orthorhombic Al$_{2}$Au$_{4}$HfZr (Cccm) by ML-r2SCAN -> Debye temperature θ$_{D}$ 236 K
hexagonal CoSb$_{2}$Sc$_{6}$ (P-62m) by ML-r2SCAN+rVV10 -> spin polarization ratio at the Fermi level 44 %